Output of a DFT surrogate (not first-principles results).

Mg2CdSeS2 (Cmc21)
functional: ML-r2SCAN meta-GGA
highest piezoelectric harvester figure of merit: 2.95 GPa

Na4BeGaSi4O12Cl (I-4)
functional: ML-r2SCAN meta-GGA
highest piezoelectric harvester figure of merit: 1.19 GPa

Be3Mn4Si3O12S (P-43n)
functional: ML-r2SCAN+U and HSE06
highest piezoelectric harvester figure of merit: 0.63 GPa

ScGa3P4 (Cm)
functional: ML-r2SCAN meta-GGA
highest piezoelectric harvester figure of merit: 0.28 GPa

Cd2Si2As3P (C2)
functional: ML-r2SCAN+rVV10 and r2SCAN
highest piezoelectric harvester figure of merit: 0.24 GPa

NaHg4SbO7 (P63mc)
functional: ML-r2SCAN meta-GGA
highest piezoelectric harvester figure of merit: 0.44 GPa

Gd2Si2O7 (P41212)
functional: ML-r2SCAN and HSE06
highest piezoelectric harvester figure of merit: 0.05 GPa

Ca3BeS4 (P-43m)
functional: ML-r2SCAN meta-GGA
highest piezoelectric harvester figure of merit: 6.86 GPa

Fr4BeAlSi4O12Cl (I-4)
functional: ML-r2SCAN meta-GGA
highest piezoelectric harvester figure of merit: 0.31 GPa

AgBe4AsO7 (Pmc21)
functional: ML-r2SCAN meta-GGA
highest piezoelectric harvester figure of merit: 0.70 GPa

Ba5Ga4Te4S7 (Imm2)
functional: ML-r2SCAN+rVV10 and r2SCAN
highest piezoelectric harvester figure of merit: 0.70 GPa

Ba2La3Al3Pb4Se15 (P21)
functional: ML-r2SCAN+rVV10 and r2SCAN
highest piezoelectric harvester figure of merit: 1.11 GPa